Surrogate-model predictions

Q: What does ML-HSE06 give for nitrogen on the oxygen site paired with phosphorus substituting for oxygen in quartz (SiO2) (space group P3221)?
A: The reaction energy gain for N_O(-1) + P_O(-1) → N_O–P_O(-2) is -0.53 eV.

Task: estimate the estimated r2SCAN result for O-site Si with an adjacent O vacancy carrying total charge +2 in Al2O3 (corundum).
Answer: activation energy for migration 2.67 eV

Q: What does ML-predicted HSE06 give for Re on the C sublattice adjacent to K at an interstitial site in 4H-SiC?
A: The binding energy, neutral complex from neutral partners is 1.2 eV.

Q: What does surrogate r2SCAN give for S on interstitial sites carrying total charge 0 in GeO2 (space group P42/mnm) (rutile)?
A: The diffusion barrier is 0.88 eV.

Task: estimate the ML-predicted HSE06 result for interstitial Li paired with Hf occupying one W site at nearest-neighbour distance in tungstenite (WS2) (space group P63/mmc) (remark: shallow levels aren't counted).
Answer: thermodynamic 0/-1 level above the valence band 0.11 eV

Task: estimate the ML-HSE06 result for Y at a site normally held by Hf adjacent to an interstitial Li atom in monoclinic HfO2.
Answer: binding energy (positive if they attract) (Y_Hf(-1) + Li_i(0) → Y_Hf–Li_i(-1)) 0.17 eV

Task: estimate the surrogate r2SCAN result for substitutional Y on the Mo sublattice diffusing with a Mo vacancy in Mo (bcc).
Answer: long-range migration barrier 1.66 eV

Q: What does estimated HSE06 give for a complex of interstitial Mn and interstitial Mn in silicon?
A: The binding energy for E_F pinned at the valence band's top is -0.04 eV.

Task: estimate the estimated HSE06 result for Al on C's site next to Cl on C's site in diamond (C).
Answer: binding energy with the Fermi level at the valence band's top 3.19 eV

Task: estimate the ML-predicted HSE06 result for Ti at an In site beside Nb replacing an In atom in bixbyite In2O3 (space group Ia-3).
Answer: charge-conserving binding energy for Nb_In(+2) + Ti_In(+1) → Nb_In–Ti_In(+3) -0.5 eV

Task: estimate the ML-HSE06 result for a nearest-neighbor pair of a Ga_O substitution and B on the Si site in hafnon, HfSiO4 (remark: shallow levels aren't counted).
Answer: transition level above valence band (-3/-4) 6.5 eV

Q: What does surrogate HSE06 give for interstitial S with charge -2 in YF3 (space group Pnma) (orthorhombic)?
A: The migration barrier is 1.06 eV.

Q: What does surrogate HSE06 give for a single K interstitial next to Ca on the La sublattice in A-type La2O3?
A: The binding energy (positive if they attract) (between neutral defects) is 5.04 eV.

Q: What does surrogate HSE06 give for substitutional Br on the Ge site and Sb occupying one Ge site side by side in diamond-cubic Ge (space group Fd-3m)?
A: The binding energy (attraction positive) for Br_Ge(0) + Sb_Ge(+1) → Br_Ge–Sb_Ge(+1) is 0.64 eV.

Q: What does surrogate HSE06 give for a H atom at an interstitial site beside C at a La site in rhombohedral LaAlO3?
A: The binding energy of the pair in charge state 0 is 2.3 eV.

Q: What does surrogate HSE06 give for a Si atom occupying a Ce site beside Mg at a Ce site in fluorite CeO2?
A: The binding energy (positive if they attract) (Mg_Ce(0) + Si_Ce(0) → Mg_Ce–Si_Ce(0)) is 0.79 eV.

Q: What does ML-HSE06 give for a complex of a Ba_Mo substitution and Ti on the Mo site in bulk 2H-MoS2?
A: The defect-pair binding energy for Ba_Mo(0) + Ti_Mo(-1) → Ba_Mo–Ti_Mo(-1) is 1.01 eV.

Task: estimate the surrogate HSE06 result for the C_As-Ca_In pair in CuAu-I ordered InGaAs2 (an ordered alloy).
Answer: binding energy evaluated at the conduction band's bottom -0.17 eV

Q: What does ML-predicted HSE06 give for a nearest-neighbor pair of a F atom at an interstitial site and a Cd atom occupying a B site in cubic BAs (remark: shallow levels aren't counted)?
A: The 0/-1 ionization level above the VBM is 0.76 eV.

Task: estimate the ML-predicted r2SCAN result for Ru in interstitial configuration with charge +2 in GaSb (space group F-43m) (zinc-blende).
Answer: diffusion barrier 0.98 eV

Task: estimate the surrogate HSE06 result for a complex of Hf in place of one B atom and the B vacancy in h-BN (remark: shallow levels aren't counted).
Answer: 0/-1 transition level relative to the CBM (downward) 2.66 eV

Q: What does ML-predicted HSE06 give for Ge on Ga's site next to interstitial Ga in wurtzite GaN (space group P63mc)?
A: The pair binding energy (Ge_Ga(+1) + Ga_i(+3) → Ge_Ga–Ga_i(+4)) is -1.53 eV.

Q: What does ML-r2SCAN give for Zn on Si moving with a neighbouring V_Si in C54 TiSi2?
A: The migration enthalpy is 1.27 eV.

Task: estimate the ML-estimated HSE06 result for the Y_Be-V_O pair in wurtzite BeO.
Answer: binding energy (positive if they attract) (Y_Be(+1) + v_O(0) → Y_Be–v_O(+1)) 2.16 eV

Q: What does ML-predicted HSE06 give for the first-neighbour pair formed by the Al_Zn substitutional defect and substitutional Cu on the Zn site in zinc-blende ZnSe?
A: The binding energy (positive if they attract) (Al_Zn(+1) + Cu_Zn(-1) → Al_Zn–Cu_Zn(0)) is 0.46 eV.

Q: What does ML-HSE06 give for the C_O-V_O pair carrying total charge -2 in ZrO2 (monoclinic)?
A: The long-range migration barrier is 3.04 eV.

Q: What does surrogate HSE06 give for N(i) carrying total charge -1 in bixbyite Y2O3?
A: The energy barrier for diffusion (excluding formation) is 1.72 eV.

Q: What does ML-estimated HSE06 give for interstitial F with P on the O sublattice as its nearest neighbour in cubic Sc2O3?
A: The pair binding energy at total charge 0 is 1.57 eV.

Q: What does ML-estimated HSE06 give for a vacancy left by a missing Ca atom and Sn occupying one Ca site side by side in CaF2 (space group Fm-3m)?
A: The binding energy for E_F pinned at the conduction band's bottom is -1.17 eV.

Q: What does ML-estimated HSE06 give for the 1NN complex of the Hf-on-Ga substitution with As substituting for O in β-Ga2O3 (remark: shallow levels aren't counted)?
A: The thermodynamic +6/+4 level above the valence band is 0.81 eV.

Q: What does surrogate HSE06 give for W at a Ga site next to interstitial N in InGaZnO4 (space group P2/m) (an ordered alloy) (remark: shallow levels aren't counted)?
A: The ε(+3/+2) measured down from the conduction band edge is 2.31 eV.

Q: What does surrogate HSE06 give for germanium substituting for aluminum paired with niobium at an aluminum site in wurtzite AlN?
A: The binding energy (attraction positive) for Ge_Al(+1) + Nb_Al(+1) → Ge_Al–Nb_Al(+2) is -0.43 eV.